Surrogate-model predictions

α-Al2O3, nearest-neighbor pair of a Cu atom at an interstitial site and substitutional Ge on the Al sublattice
functional: estimated HSE06
pair binding energy (Ge_Al(-1) + Cu_i(+1) → Ge_Al–Cu_i(0)): 1.21 eV

quartz (silicon dioxide) (space group P3₂21), complex formed by a vanadium interstitial and potassium incorporated on the silicon sublattice
functional: ML-estimated hybrid DFT (HSE06)
pair binding energy (Fermi energy at the conduction band edge, energy released on pairing): 0.54 eV

β-Ga2O3, S on O's site next to interstitial Cr
functional: surrogate HSE06
binding energy with the Fermi level at the conduction band's bottom: 0.14 eV

3C-SiC (space group F-43m), single Sn atom replacing C and the C_Si substitutional defect on neighbouring sites
functional: estimated HSE06
binding energy for E_F pinned at the valence band's top: 2.29 eV

wurtzite GaN (space group P63mc), complex of As in place of one Ga atom and Zn substituting for Ga
functional: surrogate HSE06
pair binding energy at total charge -1: 0.17 eV

monoclinic HfO2 (space group P21/c), Ni on Hf's site next to interstitial O
functional: ML-HSE06
remark: shallow levels aren't counted
ε(+1/0) referenced to the valence band edge: 1.05 eV

monoclinic ZrO2, Sc on Zr's site next to interstitial Na
functional: ML-predicted HSE06
binding energy (Fermi level at mid-gap): 0.48 eV

wurtzite AlN, chlorine substituting for nitrogen next to a hafnium atom occupying an aluminum site
functional: ML-predicted HSE06
binding energy for Cl_N(+1) + Hf_Al(+1) → Cl_N–Hf_Al(+2): 0.19 eV

hexagonal BN, Zr_B-B_i pair
functional: ML-HSE06
defect-pair binding energy for Zr_B(0) + B_i(-1) → Zr_B–B_i(-1): 3.41 eV

silicon, interstitial Na next to interstitial O
functional: surrogate HSE06
neutral binding energy: 0.35 eV